| Formula | Symmetry | Case | Theory | Remark | Result |
|---|---|---|---|---|---|
| Se-Ge-Si-Ga glass (11 at.% Ge, 7 at.% Si and 3 at.% Ga, balance Se) | - | - | ML-HSE06 | a learned potential made the glass | predicted gap without tail states 2.33 eV |
| LaAl2N4 | Cmcm | (130) surface | ML-r2SCAN | - | adsorption energy of S by r2SCAN -1.65 eV |
| NaTa0.75Nb0.25O3/BiInO3 on La0.5Y0.5ScO3(001) | - | - | an ML model of a dielectric-dependent hybrid+SOC | this method failed a lab check | hole barrier from the first layer into the second -0.75 eV |
| GaAl3O6 | R-3 | H at an interstitial site (H_i) | an ML model of the study of a defect (r2SCAN, against HSE06's band edges, with one trapped carrier's self-interaction removed) | further charges may be stable | defect's formation energy in mid-gap, under the growth that favours it 1.69 eV |